Properties predicted by machine learning for real and hypothetical materials (not calculations):

compound & symmetry & theory & reflectance below the gap \\
\hline
AsSr & P$\bar{6}$2m & ML-HSE06 & 0.210 \\